Surrogate-model predictions

Calculations on interstitial Co neighboring a C vacancy in 4H-carborundum in P6_3mc with ML-hybrid DFT (HSE06) (remark: shallow levels aren't counted) yield a (+/0) defect level above the top of the valence band of 1.73 eV. Calculations on interstitial H neighboring interstitial Be in 2H-aluminium nitride with estimated hybrid DFT (HSE06) (remark: shallow levels aren't counted) yield a (+/-) defect level above the top of the valence band of 4.77 eV. Calculations on a Zn dopant on a Hf site neighboring a W dopant on a Hf site in hafnium zirconate (HfZrO4) in Pc (chemically ordered alloy) with ML-hybrid DFT (HSE06) (remark: shallow levels aren't counted) yield a (2-/3-) defect level above the top of the valence band of 4.98 eV. With ML-estimated hybrid DFT (HSE06), we obtain for Pd at a substitutional site neighboring P at a substitutional site in diamond cubic elemental silicon in Fd-3m (remark: shallow levels aren't counted) a (0/-) defect level above the top of the valence band of 1.01 eV. With ML-hybrid DFT (HSE06), we obtain for P on Al's site next to Te on O's site in α-Al2O3 in R-3c (remark: shallow levels aren't counted) a (0/-) defect level above the top of the valence band of 6 eV. With ML-estimated hybrid DFT (HSE06), we obtain for interstitial Li neighboring interstitial C in zinc-blende ZnSe in F-43m (remark: shallow levels aren't counted) a (3+/2+) defect level above the top of the valence band of 0.05 eV. Calculations on interstitial C neighboring a Sc dopant on a Si site in alpha-quartz silicon(IV) oxide with surrogate hybrid DFT (HSE06) (remark: shallow levels aren't counted) yield a (0/-) defect level above the top of the valence band of 4.5 eV. With ML-estimated hybrid DFT (HSE06), we obtain for a S dopant on a N site neighboring a F dopant on a N site in cubic boron nitride (remark: shallow levels aren't counted) a (+/0) defect level above the top of the valence band of 4.79 eV.